Estimates, from a fitted model

# ML-estimated lattice constant a [nm]
cubic GaSnRh2 (space group Fm-3m): 0.582
cubic CuRh0.77Pt1.23Se4 (space group Fd-3m): 1.07
tetragonal Se2Y5In9 (space group P4/nmm): 0.71
trigonal SrMg2P2 (space group P-3m1): 0.433
cubic La4As2Si (space group I-43d): 1.00
tetragonal Bi3Mo5 (space group I4/mcm): 0.84
GaReGe (space group P4/nmm): 0.332
ZnY2Se4 spinel: 1.15
hexagonal InCuO3 (space group P63cm): 0.572
cubic Ta6Ni16Ge7 (space group Fm-3m): 0.88
tetragonal Dy2Ni2GeO7 (space group P-421m): 0.74
tetragonal Tl2PbI4 (space group P4/mmm): 0.610
tetragonal Mg2Dy2PtSe7 (space group P-421m): 0.97
hexagonal Sc13Ir41 (space group P63/mcm): 0.434
tetragonal TaSeCl3 (space group P-421m): 0.97
rhombohedral TlScF6 (space group R-3): 0.555
tetragonal La2Hf2O5Se0.1S1.9 (space group I4/mmm): 0.445
tetragonal NdHGe (space group P4/nmm): 0.420
tetragonal Y2TaO4(AsO4) (space group I-4m2): 0.67
tetragonal Rb3OsF7 (space group P4/mbm): 0.80
Ge0.97Ti0.03O1.984H0.019 (space group P42/mnm): 0.442
cubic LaHfV (space group Im-3m): 0.526
hexagonal TbAl0.9Tl0.1Ga (space group P6/mmm): 0.435
cubic Cr0.1Rh1.9NO4 (space group Fd-3m): 0.88